These calculated values have been blurred a little, so none is exact.

The predicted CBM of In$_2$Se$_3$-oct relative to GeBi$_2$Te$_4$ for In2Se3-oct/GeBi$_2$Te$_4$ bilayer (remark: unreliable, as it has next to no gap), using approximate r²SCAN+rVV10 with HSE06 band edges, is about -0.79 eV.
[approximate DFT-r2SCAN] The minimum computed energy of the pair at 5.36 Å relative to the pair at its shortest separation (total charge +2) for a hafnium atom occupying an aluminum lattice site complexed with a silicon atom occupying an aluminum lattice site (HfAl–SiAl) in rhombohedral LAO (R$\bar{3}$c) is 0.05 eV.
With exchange and correlation described by approximate DFT-HSE06, the (0/1-) level's depth below the conduction band minimum for a boron atom occupying a silicon lattice site complexed with a titanium atom occupying a hafnium lattice site (BSi–TiHf) in hafnon (hafnium orthosilicate) is 6.08 eV.
Next is Zn in place of Ga or In at the interface of In0.25Ga0.75N on GaN(0001) (2.85×10¹⁴ per cm²), where approximate DFT-HSE06 puts the energy on the Ga site in the first atomic layer of GaN relative to the main interface site at 0.06 eV.
The E$_b$ (neutral defects, positive = bound) obtained with approximate DFT-HSE06 for a carbon atom occupying an oxygen lattice site complexed with a tantalum atom occupying a hafnium lattice site (CO–TaHf) in hafnia (Pca2$_1$) is about 2.74 eV.
For In0.5Al0.5As/In0.6875Al0.3125As0.375P0.625 on In0.75Al0.25P(001), approximate HSE06 with spin–orbit coupling gives the VBM of In$_{0.5}$Al$_{0.5}$As relative to In$_{0.6875}$Al$_{0.3125}$As$_{0.375}$P$_{0.625}$ as about 0.28 eV.
The approximate DFT-HSE06 functional places the E$_b$ ($\mathrm{Ge_{Zr}}^{0}$ + $\mathrm{Si_{Zr}}^{1+}$ ⇌ ($\mathrm{Ge_{Zr}}$–$\mathrm{Si_{Zr}}$)$^{1+}$, positive = bound) for a germanium atom occupying a zirconium lattice site complexed with a silicon atom occupying a zirconium lattice site (GeZr–SiZr) in monoclinic zirconium dioxide (P2$_1$/c) at about 0.33 eV.
Using approximate HSE06 with spin–orbit coupling, we find that the CBM of Zn$_{0.8125}$Mg$_{0.1875}$S$_{0.1875}$Se$_{0.8125}$ relative to MgS for the junction between MgS and Zn$_{0.8125}$Mg$_{0.1875}$S$_{0.1875}$Se$_{0.8125}$, pseudomorphic on GaAs(001) is about -0.59 eV.
As for a fluorine atom occupying an oxygen lattice site complexed with an oxygen vacancy (FO–VO) in polar orthorhombic hafnia (Pca2$_1$), the (3+/2+) level relative to the valence band maximum with approximate DFT-r2SCAN comes out at about 2.90 eV.
We consider Cu as an interstitial at the interface of GaAs on Ge(001) (1.55×10¹⁴ per cm²) (remark: another sort of site lies lower), for which the approximate DFT-HSE06 segregation energy from bulk Ge is about -0.10 eV.
The approximate r²SCAN (VASP, on a learned potential's structure, cutoff ev: 450, mesh ang: 32, semicore: True) prediction for the mean segregation energy ΔE$_{seg}$ per point defect of a Σ13(134) boundary in molybdenum with oxygen occupying interstice 3, the host atom at the loose site replaced by carbon and the one at the tight site removed is -1.1 eV.
Checked the approximate r²SCAN+rVV10 with HSE06 band edges n-type Schottky barrier height for tetragonal TiGa$_3$(112) on top of monoclinic HfS$_3$(001) (remark: this method failed a lab check: a barrier's change between two metals on one substrate) and got about 0.2 eV.
Result for As in place of Ge or Si at the interface of Si0.5Ge0.5 on Ge(001) (1.55×10¹⁴ per cm²) (remark: the alloy is an ordered stand-in), approximate DFT-r2SCAN level, ΔE (substituting for Si in bulk Si$_{0.5}$Ge$_{0.5}$, relative to the main interface site): about 0.03 eV.
Using approximate DFT-r2SCAN, we find that the band offset shift (In$_{0.5}$Al$_{0.5}$As − In$_{0.5}$Ga$_{0.5}$As) for interstitial Cl at the In$_{0.5}$Al$_{0.5}$As/In$_{0.5}$Ga$_{0.5}$As(001) interface (impurity sheet density 1.44×10¹⁴ cm⁻²) is about -0.04 eV.
Approximate HSE06 with spin–orbit coupling | In0.125Al0.4375Ga0.4375As/GaAs on GaAs(001) | VBM of In$_{0.125}$Al$_{0.4375}$Ga$_{0.4375}$As relative to GaAs | -0.32 eV
We report the approximate DFT-HSE06 (0 0 1) in-plane migration barrier for diffusion of silicon-site arsenic via silicon vacancies in 4H-silicon carbide (P6$_3$mc, charge state -2, unpaired electrons: 1) as 3.2 eV.
